Th2Ta9In5Re3Ag4 (Pm) / ML-r2SCAN meta-GGA / max. plasma freq.: 3.0 eV
triclinic Mg5Zr (P-1, #2) / ML-r2SCAN meta-GGA / max. plasma freq.: 4.3 eV
tetragonal MgSc5Ga2Pd7Au3 (P4/mmm, #123) / ML-r2SCAN meta-GGA / max. plasma freq.: 5.3 eV
tetragonal Ti3TaCu2 (P4/mmm, #123) / ML-r2SCAN meta-GGA / max. plasma freq.: 3.9 eV
VB (P-6m2) / ML-r2SCAN meta-GGA / max. plasma freq.: 4.1 eV
tetragonal YMnPdSi2 (I-4m2, #119) / ML-r2SCAN meta-GGA / max. plasma freq.: 3.3 eV
La2Cu2Au15 (R-3m) / ML-r2SCAN meta-GGA / max. plasma freq.: 4.6 eV
hexagonal Zr4PdGeN2 (P-6m2, #187) / ML-r2SCAN meta-GGA / max. plasma freq.: 4.2 eV
BaNi3Ge2 (P6/mmm) / ML-r2SCAN meta-GGA / max. plasma freq.: 5.7 eV
trigonal LaZr8Mn2Ag6Pt7 (P-3m1, #164) / ML-r2SCAN meta-GGA / max. plasma freq.: 2.6 eV
monoclinic Sr4RhGe3O12 (C2/m, #12) / ML-r2SCAN meta-GGA / max. plasma freq.: 0.8 eV
Sr5Cu2 (Fmm2) / ML-r2SCAN meta-GGA / max. plasma freq.: 2.3 eV